Approximate values: calculated results with some random noise added.

System: F_i at the AlAs/GaAs(001) heterointerface (at a coverage of 1.56 × 10¹⁴ atoms cm⁻²); functional: approximate HSE; segregation energy (from the interior of GaAs): about -0.83 eV.
Using approximate HSE, we find that the segregation energy (from the interior of In0.5Al0.5P) for F_i at the In₀.₅Al₀.₅P/In₀.₅Ga₀.₅P(001) heterointerface (at a coverage of 1.55 × 10¹⁴ atoms cm⁻²) is -0.02 eV.
Result for Tl in place of Ge or Si at the interface of Ge on Si0.25Ge0.75(001) (1.59×10¹⁴ per cm²) (remark: the alloy is an ordered stand-in), approximate HSE level, segregation energy (from the interior of Si0.25Ge0.75): about -0.1 eV.
The entry for the Si₀.₅Ge₀.₅/Si(111) heterostructure with an interfacial Ge or Si atom replaced by Te (at a coverage of 1.95 × 10¹⁴ atoms cm⁻²) (remark: the alloy is an ordered stand-in) records the approximate r²SCAN segregation energy (from the interior of Si) as -0.09 eV.
Our approximate HSE estimate of the segregation energy (from the interior of Si0.5Ge0.5) for Sb in place of Ge or Si at the interface of Si0.5Ge0.5 on Si(111) (1.95×10¹⁴ per cm²) (remark: the alloy is an ordered stand-in) is -0.07 eV.
